Estimates, from a fitted model

ML-estimated E_g [eV]:
Bi₂P₂SeO₁₁, 3.9
Ba2.25Sr6.75Au2O12, 2.5
CsLaGeSe₄ [No. 19], 2.5
RbSiB3O7, 7.3
Al₂Na₂Bi₂S₃Br₈, 2.2
Sn₀.₁₁TePb₀.₈₉, 0.20
Ag₂ZnSnO₄, 2.0
In₀.₇₅Ga₀.₂₅Al₂N₃, 3.8
Fe₂GdInTe₅ [No. 36], 0.62
Y₂Se₃, 2.2
K2SMo3O12, 3.2
K3YAs2S8, 2.3
In0.88Ga0.12P, 1.5
ordered Cs₀.₅Li₀.₅Cl, 8.2
LaFe0.8Ni0.2O3, 2.0
CuP0.4Ta0.6N2, 2.1